## B2F20GaS2Zn (#62)
ML-PBEsol+U results
static dielectric constant: 5.2

## rhenium (#194), dilute Au solute
ML-r²SCAN results
ΔH_sol (elemental solute reference): 1.2 eV

## MnSbSe4Sn (#74)
ML-HSE results
predicted Eg: 0.0 eV

## hexagonal C (0001)/cubic BAs (110)
ML-r2SCAN+rVV10 with HSE06 band edges results
remark: this method failed a lab check
electron Schottky barrier: 1.0 eV